Compound; Symmetry; Method; Conduction-band effective mass [mₑ]
hexagonal Rb₂Se₂; No. 189; ML-DFT-r2SCAN; 0.41
rhombohedral Zr₂O₃F₃; No. 148; ML-DFT-r2SCAN; 4.5
orthorhombic La₃AgIn₂Se₈; No. 36; ML-DFT-r2SCAN; 0.48
ScCoO3; Pm-3m; ML-r²SCAN+U; 0.67
triclinic Na₄In₃GaO₈; No. 2; ML-DFT-r2SCAN; 0.31
C8H12CuBr6O4; P-1; ML-r²SCAN+rVV10; 20.9
triclinic SrAsS₂F; No. 2; ML-r²SCAN+rVV10; 0.81
rhombohedral RbCePoS; No. 160; ML-r²SCAN+rVV10; 15.2
Mg5HgBr12; C2/c; ML-r²SCAN+rVV10; 0.67
triclinic Mn₂MgMoO₆; No. 1; ML-DFT-r2SCAN; 2.48
rhombohedral Na₂SrPbCl₆; No. 146; ML-r²SCAN+rVV10; 1.74
monoclinic Sb₁₂H₂₀F₂O₂; No. 15; ML-r²SCAN+rVV10; 0.56
Nd2Ge2O7; P-1; ML-DFT-r2SCAN; 0.48
Mg3FeBiSO5; Pnma; ML-r²SCAN, without spin-orbit coupling, over all directions; 5.1
NASICON-type calcium zirconium phosphate; -; ML-DFT-r2SCAN; 13.9
Ag2SO4; Fddd; ML-DFT-r2SCAN; 0.45
trigonal Ti₉O₁₇; No. 144; ML-r²SCAN, without spin-orbit coupling, over all directions; 5.6
monoclinic Rb₂InTlCl₆; No. 14; ML-r²SCAN+rVV10; 0.74
orthorhombic ordered Sb₂Te₀.₅Se₂.₅; No. 31; ML-r²SCAN+D4, without spin-orbit coupling, over all directions; 0.31
monoclinic cobalt metavanadate; No. 15; ML-r²SCAN+U; 5.2
SrTiN2; I41/amd; ML-DFT-r2SCAN; 0.36
orthorhombic Ge₂Sb₂O₅; No. 37; ML-r²SCAN+rVV10; 0.71
trigonal K₂TiS₆O₂₁; No. 147; ML-DFT-r2SCAN; 16.0
monoclinic Fr₄CsRbAl₂Cl₁₂; No. 4; ML-r²SCAN+rVV10; 0.41